ML estimates for possibly hypothetical materials (not calculations):

ML-r2SCAN+U predicts that the (001) face of monoclinic C2H6MnO6 [P2_1/c, No. 14] (from the bulk band edges) has an ionization potential of 5.73 eV.